# ML estimates for possibly hypothetical materials (not first-principles results)

formula & symmetry & theory & remark & result \\
\hline
KHoO$_{2}$ & #194 & ML-DFT-HSE06 & 4f levels left out & estimated E$_{g}$ 5.5 eV \\
Pnma LaAsTe(100)/I$\bar{4}$2d zinc tin antimonide (101) heterostructure & - & ML-r2SCAN+rVV10 with HSE06 band edges & - & barrier height for holes going from LaAsTe to ZnSnSb$_{2}$ -0.2 eV \\